Estimates for ideal, clean interfaces

Calculations on the anti-ThCr2Si2-type Gd2BiO2(001)/orthorhombic perovskite sodium magnesium fluoride (010) interface with surrogate r2SCAN+rVV10 (remark: this method failed a lab check: work of separation) yield an ideal work of separation (W_sep) of 1.3 J/m2.